| formula | space group | functional | elastic constant (C12) [GPa] |
|---|---|---|---|
| LaRu2 | Fd-3m | ML-r2SCAN meta-GGA | 143 |
| orthorhombic Ag2AuY3 | Immm | ML-r2SCAN+rVV10 | 57 |
| monoclinic K6H6C5N2O | Pm | ML-r2SCAN meta-GGA | 13 |
| cubic LiP3 | Im-3 | ML-r2SCAN meta-GGA | 20 |
| tetragonal Mn2CaZn3O8 | P4mm | ML-r2SCAN+U | 119 |
| Sc8PtCu2 | I4/mcm | ML-r2SCAN meta-GGA | 57 |
| monoclinic TaPrO4 | P2/c | ML-r2SCAN meta-GGA | 95 |
| monoclinic SnBa3O6 | Pc | ML-r2SCAN+U | 55 |
| monoclinic RhBiTi4 | C2/m | ML-r2SCAN meta-GGA | 93 |
| orthorhombic CrSi | Cmcm | ML-r2SCAN meta-GGA | 70 |
| cubic TaTi3P | Pm-3m | ML-r2SCAN meta-GGA | 127 |
| tetragonal Ag6Ti3La2SrP12 | P4 | ML-r2SCAN meta-GGA | 59 |
| monoclinic Ta3TiC2 | P2_1/c | ML-r2SCAN meta-GGA | 147 |
| pyrochlore Nb2Ca2O7 | - | ML-r2SCAN meta-GGA | 90 |
| orthorhombic Pt3AgZn3AlLa4 | Pbcm | ML-r2SCAN meta-GGA | 66 |
| cubic SnMgYLa | F-43m | ML-r2SCAN meta-GGA | 44 |
| KNaBiTaO5 | P4/nmm | ML-r2SCAN meta-GGA | 54 |
| cubic Al6Mg2OHg | Fm-3m | ML-r2SCAN+rVV10 | 57 |
| monoclinic Br4OCl2 | P2_1/c | ML-r2SCAN+rVV10 | 9 |
| rhombohedral Co3Mn3Si2 | R3m | ML-r2SCAN meta-GGA | 108 |
| monoclinic SnCaSr2Se4 | P2/m | ML-r2SCAN+rVV10 | 25 |
| hexagonal IrNi7 | P-6m2 | ML-r2SCAN meta-GGA | 168 |
| BaAg2CrF8 | P2/m | ML-r2SCAN+U | 33 |
| trigonal Bi6MgBa2 | P-3m1 | ML-r2SCAN meta-GGA | 36 |
| hexagonal Pd2Pt | P6_3/mmc | ML-r2SCAN meta-GGA | 176 |
| tetragonal MgIn2Pt9 | P4/mmm | ML-r2SCAN meta-GGA | 185 |
| tetragonal MoPd8 | I4/mmm | ML-r2SCAN meta-GGA | 123 |
| SrAlF5 | P212121 | ML-r2SCAN meta-GGA | 42 |
| monoclinic BiY3Te2 | C2/m | ML-r2SCAN+rVV10 | 29 |
| trigonal Pb5Hg11Ca2 | P3m1 | ML-r2SCAN meta-GGA | 39 |
| trigonal Al6Cu3Au | P3m1 | ML-r2SCAN meta-GGA | 86 |
| triclinic PtCuO3 | P-1 | ML-r2SCAN+U | 138 |